Estimates for ideal, clean interfaces

Hf₃Si₂(100)/InN(101̄0) by surrogate r2SCAN+rVV10 (remark: this method failed a lab check: work of separation) => work of separation 3.23 J/m^2
VB₂(101̄1)/Ru₂Si(100) by surrogate r2SCAN+rVV10 => work of separation 4.22 J/m^2
CdCN₂(011̄2)/WO₃(001) by surrogate r2SCAN+rVV10 => work of separation 0.48 J/m^2
YZn(110)/K₂PtS₂(011) by surrogate r2SCAN+rVV10 (remark: this method failed a lab check: work of separation) => work of separation 0.9 J/m^2
BaNbO₃(100)/LaTe(100) by surrogate r2SCAN+rVV10 => work of separation 1.15 J/m^2
interface between Zr(0001) and Mg-terminated KMgF₃(001) (cubic perovskite structure) by surrogate r2SCAN+rVV10 (remark: this method failed a lab check: a work of adhesion's change between two substrates) => work of separation 0.89 J/m^2
interface between AgMg(110) and LaOBr(001) (matlockite structure) by surrogate r2SCAN+rVV10 (remark: this method failed a lab check: a work of adhesion's change between two substrates) => work of separation 0.24 J/m^2
RbCaF₃(110)/Cu₃TaSe₄(110) by surrogate r2SCAN+rVV10 => work of separation 0.58 J/m^2
Fe(110) on SiO2(001) (α-cristobalite structure) by surrogate r2SCAN+rVV10 (remark: this method failed a lab check: a work of adhesion's change between two substrates) => work of separation 2.33 J/m^2
P63/mmc Zr2InN(0001) on C2/c Nb2O5(100) by surrogate r2SCAN+rVV10 (remark: this method failed a lab check: work of separation) => work of separation 4.35 J/m^2
TbN(100)/RuSi(100) by surrogate r2SCAN+rVV10 => work of separation 2.75 J/m^2
TaN(101̄0) [P6̄2m]/RuAs₂(010) by surrogate r2SCAN+rVV10 (remark: this method failed a lab check: work of separation) => work of separation 3.34 J/m^2
Ti₃O(101̄0)/HfH₂(112) by surrogate r2SCAN+rVV10 => work of separation 2.98 J/m^2
cubic HfO₂(110)/BaSe(100) by surrogate r2SCAN+rVV10 => work of separation 0.56 J/m^2
R-3m Bi(01-15) on Fd-3m LuRh2(111) by surrogate r2SCAN+rVV10 => work of separation 1.96 J/m^2
perovskite CaSnO₃(001)/CuPN₂(100) by surrogate r2SCAN+rVV10 => work of separation 1.74 J/m^2